| Crystal | Method | Remark | Conduction band offset (insulator minus the semiconductor) [eV] |
|---|---|---|---|
| a-Mg0.8Ti0.2O1.2 on GaN | ML-r2SCAN with hybrid band edges | a learned potential made the glass; this method failed a lab check | 1.28 |